Machine-learning estimates, not calculations

ML-r2SCAN+rVV10 run on F-43m ZnSe(110) on Pnma K2SO4(100) finished: interfacial work of separation = 0.31 J/m²